Formula & Space group & System & Method & Remark & Result \\
\hline
Sb24IrB7N32 & P1 & - & ML-HSE06 & - & formation energy per atom 0.01 eV atom⁻¹ \\
a-SiO$_{2}$/a-HfO$_{2}$ (oxide layer: 75% Nd + 25% P) & - & - & ML-r²SCAN & a learned potential made the glass; this method failed a lab check; the HfO2 is largely crystalline & ΔV$_{th}$ -0.491 V \\
KAuNpTe$_{3}$ & Cmcm, #63 & - & ML-HSE06 & - & estimated electronic band gap 0.96 eV \\
glassy Ga$_{0.62}$B$_{0.38}$O$_{0.93}$N$_{0.38}$ & - & - & ML-r²SCAN+rVV10 & a learned potential made the glass & elastic modulus 103 GPa \\
Ba$_{6}$Sc$_{4}$WSO$_{18}$ & P4/nmm, #129 & - & ML-r²SCAN & - & m$_{e}$* 1.05 mₑ \\
Sr2Hg3Sb2O2 & I4/mmm & - & ML-r²SCAN & - & estimated electronic band gap 0.00 eV \\
Co$_{2}$H(01$\bar{1}$3) slab & P$\bar{3}$m1, #164 & - & ML-r²SCAN & - & surface energy per unit area 1.80 J/m² \\
Li$_{2}$Hf$_{4}$Mo$_{3}$Si$_{3}$O$_{24}$ & C2, #5 & - & ML-r²SCAN & without LO-TO splitting & highest-frequency Γ mode without LO–TO splitting 1079 cm-1 \\
amorphous Hf85Sn15 oxynitride with 66% N & - & - & ML-r²SCAN+rVV10 & a learned potential made the glass & mass per unit volume 9.73 g/cm3 \\
interface between Cd(0001) and ruthenium diboride-structured RuB$_{2}$(210) & - & - & ML-r²SCAN+rVV10 & this method failed a lab check & interface separation energy 1.81 J/m² \\
ZrPd$_{2}$(10$\bar{1}$0) slab & P6$_{3}$/mmc, #194 & - & ML-r²SCAN & - & H adsorption energy (r2SCAN) -0.81 eV \\
NiSeO$_{4}$(010) slab & Cmcm, #63 & from the bulk band edges & ML-r²SCAN+U & - & ionization potential (IP) 9.36 eV \\
Ru$_{3}$Ti/amorphous HfO$_{2}$ & - & - & ML-r²SCAN & a learned potential made the glass & work of adhesion W$_{ad}$ for rigid separation 2.72 J/m² \\
BaSrTi$_{2}$O$_{6}$(100) [perovskite (110)] grown on CuGaS$_{2}$(101) & - & - & ML-r²SCAN+rVV10 with HSE06 band edges & - & ΔE$_{v}$ (BaSrTi$_{2}$O$_{6}$ relative to CuGaS$_{2}$) -2.36 eV \\
glassy Ta$_{23}$Si$_{21}$Te$_{56}$ & - & - & ML-r²SCAN+rVV10 & a learned potential made the glass & E$_{form}$ -0.17 eV atom⁻¹ \\
Y(SO$_{4}$)Cl(11$\bar{2}$) slab & P2$_{1}$/c, #14 & from the bulk band edges & ML-r²SCAN & - & ionization potential (IP) 8.37 eV \\
Ac3Te2Se2 & I213 & (110) surface & ML-r²SCAN & - & vacuum work function 2.97 eV \\
MoSe$_{2}$ monolayer in contact with PtTe & - & - & ML-r²SCAN+rVV10 with HSE06 band edges & this method failed a lab check & n-SBH 1.01 eV \\
two-layer HfCl$_{2}$ slab & - & - & ML-r²SCAN+rVV10 & this method failed a lab check & separation energy per unit area 0.256 J/m² \\
AgAl$_{2}$PS$_{2}$ & I$\bar{4}$m2, #119 & - & ML-HSE06 & - & electronic dielectric constant 5.64 \\
amorphous As14Te86 & - & - & ML-r²SCAN+D3 & a learned potential made the glass & estimated band gap E$_{g}$ excluding band-tail states 0.86 eV \\
interface between CuAu(101) and Si$_{3}$N$_{4}$(0001) (α-silicon nitride type) & - & - & ML-r²SCAN+rVV10 & this method failed a lab check & interface separation energy 1.46 J/m² \\
PrLuO3 & Pnma & (103) surface, from the bulk band edges & ML-HSE06 & 4f levels left out & ionization potential (IP) 6.34 eV \\
Sr$_{0.5}$Pb$_{0.5}$Zr$_{0.25}$Hf$_{0.75}$O$_{3}$/LaInO$_{3}$ heterojunction (substrate: CaZr$_{0.5}$Sn$_{0.5}$O$_{3}$(001)) & - & - & an ML model of a dielectric-dependent hybrid+SOC & this method failed a lab check & ΔE$_{v}$ (Sr$_{0.5}$Pb$_{0.5}$Zr$_{0.25}$Hf$_{0.75}$O$_{3}$ relative to LaInO$_{3}$) 0.60 eV \\
LaInGeS$_{4}$ & P2$_{1}$, #4 & Sn$_\text{In}$ defect, under the most favorable growth conditions for the defect & ML-r²SCAN+rVV10 with HSE06 band edges & further charges may be stable & ΔH$_{f}$ (E$_{F}$ = E$_{VBM}$ + E$_{g}$/2) 0.53 eV \\
HfAl$_{3}$–α-Ga$_{2}$O$_{3}$(11$\bar{2}$0) interface & - & - & ML-r²SCAN with HSE06 band edges & this method failed a lab check & n-SBH 0.01 eV \\
WS$_{2}$ & P6/mmm, #191 & S–W antisite pair, charge: 0 & ML-r²SCAN & - & swap energy ΔE$_{swap}$ for two nearby atoms 9.67 eV \\
warwickite-type MgFeO(BO$_{3}$) & - & - & ML-HSE06 & - & electronic dielectric constant 3.71 \\
Nb$_{3}$Fe/amorphous SiO$_{2}$ & - & - & ML-r²SCAN & a learned potential made the glass; this method failed a lab check & effective gate work function φ$_{m}$,eff 3.93 eV \\
PtS$_{2}$ monolayer in contact with WSi$_{2}$(110) & - & - & ML-r²SCAN+rVV10 & - & work of adhesion W$_{adh}$ for rigid separation 1.43 J/m² \\
CsScIn$_{2}$Br$_{6}$ & P2$_{1}$/c, #14 & - & ML-r²SCAN+rVV10 & - & m$_{h}$ 2.54 mₑ \\
CaLaPt$_{2}$ & Amm2, #38 & La–Pt antisite pair, charge: 0 & ML-r²SCAN & - & swap energy ΔE$_{swap}$ for two nearby atoms 3.80 eV \\